Surrogate-model predictions

{"compound": "3C-SiC", "space_group": "F-43m", "system": "S_C-Sb_C pair", "method": "ML-HSE06", "remark": "shallow levels aren't counted", "+2/+1 thermodynamic level (from VBM) [eV]": 2.12}